Estimates for ideal, clean interfaces

When a trigonal PtSe2 (0001)/cubic PbSe (100) junction is calculated with ML-r2SCAN+rVV10 (remark: this method failed a lab check: work of separation), the work of separation (WoS) is 0.4 J/m².

When a hexagonal TiB2 (10-12)/orthorhombic AlO2H (100) junction is calculated with ML-r2SCAN+rVV10 (remark: this method failed a lab check: work of separation), the work of separation (WoS) is 1.01 J/m².